Learned estimates of DFT results (not simulated directly)

Within ML-r2SCAN+U, SnMn$_{24}$Si$_{7}$O$_{32}$F$_{16}$ (Cm) is found to have a bulk elastic modulus of 114 GPa.
Within ML-r2SCAN+U, TaY$_{2}$O$_{5}$ (Pnma) is found to have a bulk elastic modulus of 169 GPa.
Within ML-r2SCAN+rVV10, NiCuCaBa (R3m) is found to have a bulk elastic modulus of 25.0 GPa.
AuCrF7 (P21/c) was studied in ML-r2SCAN+U, where its bulk elastic modulus equals 23.3 GPa.
Ca6UAl4Ir2Au (Pmn21) was studied in ML-r²SCAN, where its bulk elastic modulus equals 52 GPa.
Pd$_{2}$MgLu (P4/mmm) was studied in ML-r²SCAN, where its bulk elastic modulus equals 104 GPa.
Within ML-r2SCAN+rVV10, Ca2Ni3As4 (P4mm) is found to have a bulk elastic modulus of 90 GPa.
Within ML-r²SCAN, CuCoTi$_{2}$ (R3m) is found to have a bulk elastic modulus of 146 GPa.